Surrogate-model predictions for possibly hypothetical materials (not simulated directly).

compound	space group	method	effective mass of electrons [m_0]
orthorhombic Sm₄O₄Se₃	Amm2	ML-r²SCAN	0.240